Estimates, from a fitted model

# ML-estimated bulk modulus [GPa]; ML-estimated point of fusion [K]; ML-estimated volume per atom [Å³ per atom]
Ga3H6N5 = 47 917 10.23
Cs0.3Rb0.7I [Fm-3m] = 11 864 50.7
Be3S6Se3Sn2Zr2 = 48 1353 20.8
Zr7Te10 = 60 1780 27.0
Rb2CoF5 = 27 951 17.26
Ta5Rh0.6Mn0.4 = 220 2354 17.26
Pd7C3 = 180 1308 12.38
PbBi2O4 = 34 1086 18.02
Mg3V2Ir18 = 280 2096 14.32
RbPrO2 = 75 1996 18.94
Sr0.95Eu0.05Sb = 38 1531 35.2
ErRe1.6P0.4 = 190 2423 17.93
TbRe2SbC = 160 2086 17.25
Sr2DyTaO6 = 150 2832 14.15
Sr3Ni3MoP3F9 = 78 1240 14.63
Zr0.8Hf0.2Nb2 = 140 1979 19.70
SbSnTe = 37 899 31.1
NbCrC2 = 290 2604 9.91
BO [R-3m] = 44 1098 10.94
DyRhAs = 120 1893 18.51
KPmSb2O5 = 43 1227 17.58
PbGa2Si2O8 = 74 1483 13.83
CsPb2 = 16 773 42.2
CNi0.09Rh2.91Sc = 230 1706 13.21